amorphous Ge0.92Hf0.08O2 was studied in ML-DFT-r2SCAN (remark: a learned potential made the glass), where its static dielectric constant equals 6.4.
Within ML-r2SCAN+rVV10, triclinic FrSr6Bi3B4O5 [P-1, #2] (300 K) is found to have an isotopically pure lattice thermal conductivity of 1.6 W/(m K).
Within ML-r2SCAN+rVV10 with HSE06 band edges, P63/mmc Re(0001) on C2/m Sb2AsS2(20-1) (remark: this method failed a lab check) is found to have an electron barrier of 0.4 eV.
Rh_Hf in rhombohedral HfS2 [R-3m, #166] was studied in ML-r2SCAN+rVV10 with HSE06 band edges (remark: further charges may be stable), where its transition level above valence band (0/-1) equals 0.6 eV.
Within an ML model of a dielectric-dependent hybrid + spin-orbit coupling, the PbGe0.25Zr0.75O3/Y0.5La0.5LuO3 interface on a (001) K0.5Ag0.5TaO3 substrate (remark: this method failed a lab check) is found to have an electron barrier from the first layer into the second of 3.3 eV.
Within ML-HSE06 + spin-orbit coupling, Al0.125Ga0.875As/In0.375Ga0.625As0.875Sb0.125 on GaAs(110) (remark: this method failed a lab check) is found to have an electron barrier from the first layer into the second of -0.3 eV.
Within ML-r2SCAN with HSE06 band edges, interstitial H in Hf3TiO8 [P-1] (in the growth that favours it most) (remark: further charges may be stable) is found to have a formation energy with Fermi level in mid gap of 0.3 eV.
a film of Ni3Bi on ZrO2 was studied in ML-DFT-r2SCAN (remark: a learned potential made the glass; this method failed a lab check), where its effective work function equals 4.2 eV.
Within ML-r2SCAN+rVV10 on a learned potential's paths, S_i diffusion in tetragonal Mg3Sc3InGa2S12 [P-4m2, #115] (path: the easiest) is found to have a migration barrier of 0.6 eV.
Al_Zn in tetragonal CdZnSe2 [I-42d, #122] was studied in ML-r2SCAN with HSE06 band edges (remark: further charges may be stable), where its transition level above valence band (+1/0) equals 1.9 eV.
Within an ML model of a learned potential, amorphous La0.52Y0.24Ti0.17Si0.07O1.62 is found to have a density of 5.4 g/cm³.
Within ML-DFT-r2SCAN, the Gd–diamond(110) interface is found to have an interface energy of 2.6 J/m².